Estimated by a model fitted to DFT

ML-predicted HSE06 hybrid DFT gives the P–vacancy pair moving on the Mg sublattice in magnesium oxide (singly positive) a migration barrier of 3.17 eV.